Surrogate-model predictions for real and hypothetical materials (not first-principles results)

ML-r²SCAN+rVV10 run on non-crystalline Sb0.05P0.13Te0.48S0.34 (remark: a learned potential made the glass) finished: formation energy relative to the pure elements = 0.02 eV atom⁻¹
ML-r²SCAN+rVV10 run on Cr4Ag7S9 in P2/m finished: shear modulus G = 20.1 GPa